Output of a DFT surrogate

Task: estimate the ML-r2SCAN+rVV10 result for the (102) facet of Na3LaS3 (P21/m, No. 11).
Answer: surface energy per unit area 0.5 J/m^2